Compound	Space group	Case	Functional	Remark	Result
orthorhombic MgNiAl2	Pnma	-	ML-DFT (r2SCAN)	-	predicted band-gap energy 0.00 eV
hexagonal zirconium	P6_3/mmc	Hf at infinite dilution	ML-DFT (r2SCAN)	-	enthalpy of dissolution of the solute from its elemental form 0.12 eV
triclinic Zn2CAs2O6Cl2·5H2O	P-1	(01-1) surface plane	ML-r2SCAN+rVV10	-	VBM depth below vacuum 7.39 eV
rhombohedral Ta4Mo9Ir8	R-3	-	ML-r2SCAN, from the Fermi surface	-	direction-averaged plasma frequency 2.98 eV
monoclinic CaCo2GeO6	C2/m	cobalt on the germanium site	ML-hybrid DFT (HSE06)	further charges may be stable	(0/-) CTL above the VBM 1.55 eV
Ir alloyed with Sr (T = 450 K)	-	-	ML-DFT (r2SCAN)	-	intergranular segregation free energy -2.29 eV
tetragonal AgCuCdSiSe4	I-4	substitutional fluorine on the selenium site	ML-DD-RSH-CAM	further charges may be stable	(+/0) CTL above the VBM 1.82 eV
AgTiSe	P21	(001) surface	ML-DFT (r2SCAN)	-	electron work function 4.25 eV
hexagonal Pd2HfGa	P6_3/mmc	(0001) surface plane	ML-DFT (PBEsol)	-	electron work function 3.99 eV
ML ZrS3/VTe2	-	-	ML-r2SCAN+rVV10	-	work per unit area to rigidly separate the interface 0.30 J/m^2
TlCl(110) (Pm-3m) grown on ZnF2(100) (P4_2/mnm)	-	-	ML-r2SCAN+rVV10	this method failed a lab check	work of interfacial separation 0.42 J/m^2
Ga3AsP2	Cc	(101) surface	ML-r2SCAN+rVV10	-	VBM depth below vacuum 5.44 eV
Ge0.06Sb0.17Te0.6Se0.17 glass	-	-	ML-hybrid DFT (HSE06)	a learned potential made the glass	predicted Eg (without band tails) 1.27 eV
monoclinic CaSeO4·H2O	C2/c	-	ML-r2SCAN+U	-	bulk modulus K 47.6 GPa
BaBe4SnO7	P63mc	(11-20) surface, from the bulk band edges	ML-hybrid DFT (HSE06)	-	VBM depth below vacuum 7.80 eV
monoclinic C(N2H4)(SO4)	P2_1/m	-	ML-DFT (r2SCAN)	-	elastic shear modulus 9.4 GPa
Ag2InAlTe4	Pc	interstitial H	ML-r2SCAN with HSE06 band edges	further charges may be stable	(+/0) CTL above the VBM 0.75 eV
BaGa2	P6/mmm	(10-11) surface	ML-DFT (r2SCAN)	-	adsorption energy E_ads of H at the r2SCAN level -0.49 eV
AlP0.5As0.5/Ga0.375In0.625As interface, coherently strained to (001)-oriented InP	-	-	ML-HSE06 + spin-orbit coupling	this method failed a lab check	valence band offset Ev(AlAs0.5P0.5) − Ev(In0.625Ga0.375As) -0.53 eV
orthorhombic DyMoC2	Pnma	(101) surface plane	ML-BEEF-vdW, on RPBE's structures	-	adsorption energy ΔE_H calculated with the BEEF-vdW functional -1.04 eV
TmZn3	Pnma	-	ML-DFT (r2SCAN)	-	elastic shear modulus 47.4 GPa
PbTi0.25Zr0.75O3/Sr0.5Pb0.5Hf0.75Ti0.25O3 interface, coherently strained to (001)-oriented K0.5Ag0.5NbO3	-	-	an ML model of a dielectric-dependent hybrid + spin-orbit coupling	this method failed a lab check	conduction band offset Ec(Sr0.5Pb0.5Hf0.75Ti0.25O3) − Ec(PbZr0.75Ti0.25O3) 0.34 eV
rhombohedral LiGaTiGeO6	R3	-	ML-DFT (r2SCAN)	-	predicted band-gap energy 3.66 eV
KPo4Te3	Pm-3m	-	ML-hybrid DFT (HSE06)	-	predicted band-gap energy 0.00 eV
MnTi on amorphous Al2O3	-	-	ML-DFT (r2SCAN)	a learned potential made the glass; this method failed a lab check	effective workfunction Φ_eff 3.68 eV
cubic Hf2Rh6B	Fm-3m	-	ML-r2SCAN, quasi-harmonic to first order	-	direction-averaged linear expansion coefficient αL(300 K) computed with the r2SCAN functional 7.6 10⁻⁶/K
La8Ge5Sb	I-4	-	ML-DFT (r2SCAN)	-	bulk modulus K 54 GPa
monoclinic CuMgO2	C2/m	-	ML-DFT (r2SCAN)	-	formation energy per atom -1.82 eV/atom
orthorhombic Au2O(SeO3)2	Pba2	substitutional chlorine on the oxygen site	ML-DD-RSH-CAM	further charges may be stable	(+/0) CTL above the VBM 2.46 eV
orthorhombic Y3InS6	Pnnm	(010) surface plane	ML-DFT (r2SCAN)	-	surface energy 0.82 J/m^2
Ga0.6875Al0.3125As/Ge0.4375Si0.5625 interface, coherently strained to (001)-oriented GaAs	-	-	ML-HSE06 + spin-orbit coupling	this method failed a lab check	conduction band offset Ec(Si0.5625Ge0.4375) − Ec(Al0.3125Ga0.6875As) -0.47 eV
interface between V(110) and Li2O(111)	-	-	ML-r2SCAN+rVV10 with HSE06 band edges	-	n-type barrier height 3.84 eV